Machine-learning estimates for materials that may not exist (not first-principles results).

Calculations on the GaAsSb (Sb content 56.25%)/In$_{0.875}$Al$_{0.125}$As$_{0.5625}$P$_{0.4375}$ interface grown on GaAs(001) with ML-HSE06 + SOC (remark: this method failed a lab check) yield a valence-band edge of GaAs$_{0.4375}$Sb$_{0.5625}$ above that of In$_{0.875}$Al$_{0.125}$As$_{0.5625}$P$_{0.4375}$ of 0.72 eV.
Calculations on Be$_8$Sn$_7$GeAs$_{16}$ in Immm, orthorhombic with ML-r2SCAN+rVV10 yield an effective mass of electrons of 0.32 m0.
Calculations on SrPd$_2$Zn$_3$ in Cmcm, orthorhombic with ML-DFT-r2SCAN yield a bulk elastic modulus of 80 GPa.
With ML-r2SCAN+rVV10, we obtain for bilayer MnSiTe3 (remark: this method failed a lab check) a work of separation of 0.289 J/m2.
With ML-DFT-r2SCAN, we obtain for the AgIrS$_2$(10-10) surface in R-3m, rhombohedral (from the bulk band edges) an ionisation energy of 5.54 eV.
With ML-r2SCAN, quasi-harmonic to first order, we obtain for Rb$_2$LaSb$_3$O$_{10}$ in P23, cubic a r2SCAN-calculated average linear thermal expansivity at T = 300 K of 7.6 ppm/°C.
With ML-r2SCAN+rVV10, we obtain for K4BeCdSn2Se8 in Fddd a hole eff. mass of 1.71 m0.
With ML-RPBE, we obtain for the Ni$_5$PdBe$_4$Al$_3$(102) surface in I-42m, tetragonal an adsorption energy of atomic hydrogen at the GGA-RPBE level of -0.50 eV.